Values estimated by a neural network for possibly hypothetical materials (not calculations):

Calculations on the neutral manganese vacancy in ZrMn2B4 in #71 (under manganese-rich conditions) with ML-DFT-r2SCAN yield an E_form of 2.88 eV.
Calculations on a neutral Mg vacancy in TbMgSi in Pnma (Mg-rich) with ML-DFT-r2SCAN yield an E_form of 1.05 eV.
Calculations on the neutral gallium vacancy in Ca4MgIn9Ga5 in #123 (under gallium-rich conditions) with ML-DFT-r2SCAN yield an E_form of 0.36 eV.
With ML-DFT-r2SCAN, we obtain for the neutral gallium vacancy in LuRuGa in #62 (under gallium-rich conditions) an E_form of 2.64 eV.